TaCuThO [P4/nmm, #129]; ML-r²SCAN; interband contribution to ε2 at 3 eV 12.3
NbZr3C2Te2 [P3m1]; ML-r²SCAN; interband contribution to ε2 at 3 eV 10.5
AgPtP [C2/m, #12]; ML-r²SCAN; interband contribution to ε2 at 3 eV 12.2
InSn6Ba2N [R-3m, #166]; ML-r²SCAN; interband contribution to ε2 at 3 eV 14.5